Rough figures, taken from calculations and perturbed at random

Task: estimate the approximate r2SCAN result for interstitial Ga atoms with charge +3 in SiC [P63mc] (4H).
Answer: migration barrier (within the (0 0 1) plane) 1.63 eV

Task: estimate the approximate HSE06 result for the Zn_Ga-H_i complex in wurtzite GaN.
Answer: neutral complex dissociation energy 4.58 eV

Q: What does approximate HSE06 give for F occupying one O site and Sr at a site normally held by Hf side by side in ferroelectric orthorhombic HfO2?
A: The fixed-charge binding energy (q = -1) is 0.69 eV.

Q: What does approximate HSE06 give for La replacing a Zr atom next to Nb replacing a Zr atom in monoclinic ZrO2?
A: The E(0/-1) − E_VBM is 4.4 eV.

Q: What does approximate HSE06 give for the nearest-neighbour pair of Zn occupying one Ga site and one N atom in place of a host P atom in zinc-blende GaP?
A: The neutral complex dissociation energy is 0.25 eV.

Task: estimate the approximate r2SCAN result for O_i in the 0 charge state in AlN (wurtzite).
Answer: hopping barrier for long-range diffusion (in all three dimensions) 1.76 eV

Task: estimate the approximate HSE06 result for the N_O-Zn_Ga pair in β-Ga2O3 [C2/m].
Answer: 0/-1 transition level relative to the CBM (downward) 1.92 eV

Q: What does approximate HSE06 give for O substituting for N in the first coordination shell of a single Mg atom replacing B in h-BN [P63/mmc]?
A: The thermodynamic charge transition level (0/-1) from the valence band is 5.28 eV.

Task: estimate the approximate r2SCAN result for the Y_Ti–V_Ti complex in the -5 charge state in TiO2 [P42/mnm] (rutile) (remark: The guest and the vacancy have formal charges of one sign, so they may repel, and be kept together only by the definition).
Answer: migration enthalpy (along [0 0 1]) 1.64 eV

Task: estimate the approximate r2SCAN result for Re on Ti moving with a neighbouring V_Ti in rock-salt TiC (remark: The search reached its limit of time before it had tried every likely hop, so a lower path is likelier than usual; The C atoms round a vacancy of Ti can bond to each other in many ways, of which a search meets only some).
Answer: activation energy for migration (in all three dimensions) 4.42 eV

Q: What does approximate HSE06 give for a complex of one Si atom in place of a host Al atom and a vacancy left by a missing Al atom at nearest-neighbour separation in theta-Al2O3 (remark: v_Al(-3) may not be converged)?
A: The energy lowering upon pairing, Si_Al(+1) + v_Al(-3) → Si_Al–v_Al(-2) is 1.33 eV.

Task: estimate the approximate HSE06 result for N on the O sublattice as a nearest neighbour of the Ti-on-Mg substitution in rock-salt MgO.
Answer: ε(0/-1) measured down from the conduction band edge 0.5 eV

Task: estimate the approximate HSE06 result for the Co interstitial carrying total charge +1 in Ge (diamond-cubic, unpaired electrons: 2) (remark: The search reached its limit of time before it had tried every likely hop, so a lower path is likelier than usual).
Answer: energy barrier for diffusion (excluding formation) (in all three dimensions) 0.42 eV

Q: What does approximate HSE06 give for Hf substituting for Si in α-quartz SiO2 (remark: at or just beyond a band edge in HSE06)?
A: The E(0/-1) − E_VBM is 8.1 eV.

Task: estimate the approximate HSE06 result for Ga substituting for As in zinc-blende GaAs [F-43m].
Answer: ε(-1/-2) measured down from the conduction band edge 0.98 eV

Q: What does approximate HSE06 give for As on Ge's site next to interstitial H in rutile GeO2 [P42/mnm]?
A: The binding energy of the neutral pair is 1.12 eV.